Wherever a method is named below, the value is a machine-learned estimate of what it would give, not a calculation or measurement. Some random noise has been added.

For a system consisting of CuPd(110) in contact with Mo2N(001) (anti-anatase type) across an interface containing 6.9 atoms of F per square nanometre (remark: not checked against measurements), the ML-estimated DFT (r2SCAN) relaxed film-substrate work of separation is 0.8 J/m2.
If ML-estimated DFT (r2SCAN) is used for an interface between Tl (hcp) and Ge(111) containing substitutional Bi (remark: an idealized interface), the resulting segregation energy per atom (most stable interface position minus a position inside the semiconductor) is -1.5 eV.
Within ML-estimated DFT (r2SCAN), the interfacial dopant segregation energy for one H atom in an interstitial position at the plane of contact between ErAs (rock salt) and Si(001) (remark: an idealized interface) comes to -1.8 eV.
Our ML-estimated DFT (r2SCAN) estimate of the relaxed film-substrate work of separation for a film of Sc(0001) on W2C(111) (ζ-Fe2N type) with H at 3.4 atoms per nm² at the interface (remark: not checked against measurements) is 3.36 J/m2.
What does ML-estimated DFT (r2SCAN) give for the interfacial segregation energy of the Ni3Ge/Si(110) heterointerface hosting substitutional Sn (remark: an idealized interface)? -0.6 eV.
Turning to diamond cubic Si (Fd-3m) containing one vanadium atom in an interstitial position attached to a vacancy decorated with one In on adjacent substitutional sites, the ML-estimated hybrid DFT (HSE06) interstitial detachment energy (cost of moving the added interstitial far from the cluster, all species neutral) amounts to 2.14 eV.
Turning to substitutional N at the interface that Si(111) forms with TiCu2Al (relaxed from COD 1541231) (remark: an idealized interface), the ML-estimated DFT (r2SCAN) segregation energy amounts to -3.6 eV.
Method: ML-estimated DFT (r2SCAN); property: segregation energy (energy change on moving the dopant from inside the semiconductor to its most stable interface site); structure: a single vanadium interstitial at the interface between Zr2Cu (relaxed from COD 1524981) and Si(001) (remark: an idealized interface); value: about -1.93 eV.
Evaluating the relaxed work of separation (cost per unit area of detaching the film, with the impurity on the more favourable face) for RuAl(110) deposited over 9.1 S atoms per square nanometre on YOF(0001) (rhombohedral oxyfluoride type) (remark: not checked against measurements) with ML-estimated DFT (r2SCAN) gives 0.01 J/m2.
Note on a Hf interstitial defect paired with Nb on a lattice site in α-germanium: pair binding energy (neutral defects, positive means attraction) with ML-estimated hybrid DFT (HSE06) is 1.50 eV.
Next is the complex formed by a Cu substitutional and a Ni interstitial (Cu_Ge–Niᵢ) in germanium, where ML-estimated hybrid DFT (HSE06) puts the pairing energy for neutral defects (positive = bound) at about 1.50 eV.
In the ML-estimated DFT (r2SCAN) description of an interface between Lu5Si3 and Si(001) containing an interstitial Ru atom (remark: an idealized interface), the interfacial segregation energy (energy at the preferred interface site, taking the semiconductor interior as zero) is -2.65 eV.
